Machine-learning estimates, not calculations

estimated r²SCAN+rVV10 run on monoclinic alumina(100) covered by zirconium digermanide (001) (remark: this method failed a lab check: work of separation) finished: work of separation W_sep = 0.45 J/m2
estimated r²SCAN+rVV10 run on magnesium(0001) covered by zirconium monogermanide (001) finished: work of separation W_sep = 1.67 J/m2
estimated r²SCAN+rVV10 run on ErMg(111) covered by BaPd(010) finished: work of separation W_sep = 1.35 J/m2
estimated r²SCAN+rVV10 run on Fm-3m Co2FeGa(111) on P6/mmm YSi2(11-20) finished: work of separation W_sep = 4.17 J/m2
estimated r²SCAN+rVV10 run on I4/mcm Mo2B(211) on I4/mmm TiH2(101) finished: work of separation W_sep = 3.59 J/m2
estimated r²SCAN+rVV10 run on Pm-3m Sc3InN(110) on Im-3m W(110) finished: work of separation W_sep = 2.79 J/m2
estimated r²SCAN+rVV10 run on P-3m1 BaMg2Sb2(0001) on Pnma PbBi2S4(001) finished: work of separation W_sep = 0.64 J/m2
estimated r²SCAN+rVV10 run on Co2FeAl(110) covered by Pd3Te2(010) finished: work of separation W_sep = 2.7 J/m2
estimated r²SCAN+rVV10 run on Ti2AlN(0001) covered by CaTi2O4(010) finished: work of separation W_sep = 4.28 J/m2
estimated r²SCAN+rVV10 run on molybdenum monocarbide (11-20) covered by manganese antimonide (10-10) finished: work of separation W_sep = 2.44 J/m2
estimated r²SCAN+rVV10 run on copper disulfide (110) covered by PtSb(10-10) finished: work of separation W_sep = 0.81 J/m2
estimated r²SCAN+rVV10 run on Pnma NiSi(011) on Fm-3m Ar(111) (remark: this method failed a lab check: work of separation) finished: work of separation W_sep = 0.16 J/m2
estimated r²SCAN+rVV10 run on LiAlSi(100) covered by SnF3(100) finished: work of separation W_sep = 2.23 J/m2
estimated r²SCAN+rVV10 run on Pnnm CuSe2(101) on Pmmn Ag3Sn(001) finished: work of separation W_sep = 0.87 J/m2
estimated r²SCAN+rVV10 run on Fm-3m ZrB12(110) on P63/mmc Ti3AlC2(0001) finished: work of separation W_sep = 5.35 J/m2
estimated r²SCAN+rVV10 run on Pnma CaSnO3(010) on Pm-3m KMgH3(110) finished: work of separation W_sep = 1.59 J/m2
estimated r²SCAN+rVV10 run on Zn2PN3(100) covered by TaRu(101) (remark: this method failed a lab check: work of separation) finished: work of separation W_sep = 2.61 J/m2
estimated r²SCAN+rVV10 run on Fm-3m InTe(110) on Pnma Ir2Si(001) finished: work of separation W_sep = 2 J/m2
estimated r²SCAN+rVV10 run on SrAgP(10-12) covered by fcc cobalt(111) (remark: this method failed a lab check: work of separation) finished: work of separation W_sep = 2.12 J/m2
estimated r²SCAN+rVV10 run on Ca2Ga2O5(010) covered by rhombohedral lanthanum aluminate (11-20) finished: work of separation W_sep = 2.91 J/m2
estimated r²SCAN+rVV10 run on Sb(0001) on NiSi2(111) (fluorite structure) (remark: this method has passed no lab check, and failed one on pairs that react) finished: work of separation W_sep = 0.66 J/m2
estimated r²SCAN+rVV10 run on barium metaniobate (021) covered by LaRh2(100) (remark: this method failed a lab check: work of separation) finished: work of separation W_sep = 1.5 J/m2
estimated r²SCAN+rVV10 run on Im-3m Cs(110) on F-43m BN(100) (remark: this method failed a lab check: work of separation) finished: work of separation W_sep = 1.84 J/m2
estimated r²SCAN+rVV10 run on distrontium silicide (100) covered by LiPb(01-12) (remark: this method failed a lab check: work of separation) finished: work of separation W_sep = 0.85 J/m2
estimated r²SCAN+rVV10 run on Pnma Cd2GeAs4(100) on P63/mmc SrAgP(0001) finished: work of separation W_sep = 1.06 J/m2
estimated r²SCAN+rVV10 run on indium phosphide (110) covered by PdCoO2(0001) (remark: this method failed a lab check: work of separation) finished: work of separation W_sep = 3.25 J/m2
estimated r²SCAN+rVV10 run on I4/mmm Pt2Si(112) on P6/mmm ThIr5(10-10) finished: work of separation W_sep = 3.54 J/m2
estimated r²SCAN+rVV10 run on molybdenum phosphide (0001) covered by tungsten disilicide (001) finished: work of separation W_sep = 5.15 J/m2
estimated r²SCAN+rVV10 run on Cr3C(001) covered by TmAu(110) finished: work of separation W_sep = 3.37 J/m2
estimated r²SCAN+rVV10 run on tetrapalladium sulfide (110) covered by zirconium disilicide (001) finished: work of separation W_sep = 4.11 J/m2
estimated r²SCAN+rVV10 run on potassium phosphide (10-10) covered by tungsten mononitride (0001) (remark: this method failed a lab check: work of separation) finished: work of separation W_sep = 1.68 J/m2
estimated r²SCAN+rVV10 run on R3m NiS(11-20) on I4/mmm Y2BiO2(001) finished: work of separation W_sep = 2.85 J/m2